Surrogate-model predictions

Within ML-r2SCAN+rVV10, Mo(110) on NiSi(111) (MnP structure) (remark: this method has passed no lab check, and failed one on pairs that react) is found to have a work of separation of 4.26 J/m².
Within ML-r2SCAN+rVV10, a MgS(100)/InP(100) junction is found to have a work of separation of 0.45 J/m².
Within ML-r2SCAN+rVV10, a Sb2TeSe2(0001)/Bi2Se3(0001) junction is found to have a work of separation of 0.32 J/m².
a B13C2(0001)/rhombohedral MoS2(0001) junction was studied in ML-r2SCAN+rVV10 (remark: this method failed a lab check: work of separation), where its work of separation equals 1.28 J/m².
a Si(100)/Sr2In2O5(100) junction was studied in ML-r2SCAN+rVV10, where its work of separation equals 3.05 J/m².
a TiRu(111)/tetragonal ZrO2(101) junction was studied in ML-r2SCAN+rVV10 (remark: this method failed a lab check: work of separation), where its work of separation equals 2.19 J/m².
Pna21 ZnSiN2(010) on Pmc21 AlGaN2(100) [wurtzite (11-20)] was studied in ML-r2SCAN+rVV10, where its work of separation equals 4.78 J/m².
Within ML-r2SCAN+rVV10, a BaMoO3(110)/CsF(100) junction (remark: this method failed a lab check: work of separation) is found to have a work of separation of 0.39 J/m².
Within ML-r2SCAN+rVV10, an In(001)/BAs(100) junction (remark: this method failed a lab check: work of separation) is found to have a work of separation of 1.86 J/m².
a Ti2AlC(0001)/Ti6Ge5(010) junction was studied in ML-r2SCAN+rVV10, where its work of separation equals 4.04 J/m².
Pnnm RuSb2(101) on Fm-3m CaSe(100) was studied in ML-r2SCAN+rVV10, where its work of separation equals 0.61 J/m².
Within ML-r2SCAN+rVV10, a TaON(111)/GdTaO4(11-1) junction is found to have a work of separation of 2.37 J/m².
Cmcm NiB(010) on P-6m2 ZrTe(10-10) was studied in ML-r2SCAN+rVV10, where its work of separation equals 0.84 J/m².
a TiTe2(0001)/SrIn2P2(0001) junction was studied in ML-r2SCAN+rVV10 (remark: this method failed a lab check: work of separation), where its work of separation equals 0.83 J/m².
a PrMg2(111)/β-W(111) junction was studied in ML-r2SCAN+rVV10, where its work of separation equals 3.53 J/m².
Within ML-r2SCAN+rVV10, a TbTe(100)/PrCd(100) junction is found to have a work of separation of 1.43 J/m².
Within ML-r2SCAN+rVV10, an In(110)/CaZn2P2(0001) junction (remark: this method failed a lab check: work of separation) is found to have a work of separation of 0.76 J/m².
Pm-3m NdCd(110) on R-3c TeO3(01-12) was studied in ML-r2SCAN+rVV10 (remark: this method failed a lab check: work of separation), where its work of separation equals 4.89 J/m².
Within ML-r2SCAN+rVV10, a δ-NbN(100)/HgCdO2(11-1) junction (remark: this method failed a lab check: work of separation) is found to have a work of separation of 2.47 J/m².
Within ML-r2SCAN+rVV10, R3c BiAlO3(11-20) on P-4m2 Ga2AsP(100) [zincblende (110)] is found to have a work of separation of 1.52 J/m².
a NbSe2(0001)/SrMg2N2(10-11) junction was studied in ML-r2SCAN+rVV10 (remark: this method failed a lab check: work of separation), where its work of separation equals 0.83 J/m².
Within ML-r2SCAN+rVV10, a Cu(111)/Nb2Se3(10-1) junction is found to have a work of separation of 1.3 J/m².
Within ML-r2SCAN+rVV10, a SrNbO3(100)/YScO3(001) junction (remark: this method failed a lab check: work of separation) is found to have a work of separation of 3.05 J/m².
a CuTe(001)/Al2Ge2O7(100) junction was studied in ML-r2SCAN+rVV10 (remark: this method failed a lab check: work of separation), where its work of separation equals 0.27 J/m².
Within ML-r2SCAN+rVV10, F-43m DyNiSb(110) on F-43m CuI(110) is found to have a work of separation of 1.38 J/m².
Within ML-r2SCAN+rVV10, an Ag(110)/Nb3Ge(100) junction is found to have a work of separation of 2.74 J/m².
Within ML-r2SCAN+rVV10, R-3 ZnSnF6(01-12) on Pbcn Rh2O3(100) is found to have a work of separation of 0.92 J/m².
a LaH2(111)/Mo3Ge(111) junction was studied in ML-r2SCAN+rVV10, where its work of separation equals 2.74 J/m².
Within ML-r2SCAN+rVV10, P4/mmm TiAl(001) on Pm-3m RbAu(110) (remark: this method failed a lab check: work of separation) is found to have a work of separation of 1.74 J/m².
a Ba3In2O6(001)/TaRuSb(100) junction was studied in ML-r2SCAN+rVV10, where its work of separation equals 1.39 J/m².
a Co2Si(100)/Fe2B(001) junction was studied in ML-r2SCAN+rVV10, where its work of separation equals 4.86 J/m².
Within ML-r2SCAN+rVV10, P-6m2 InSe(0001) on I41/amd ScVO4(100) is found to have a work of separation of 0.28 J/m².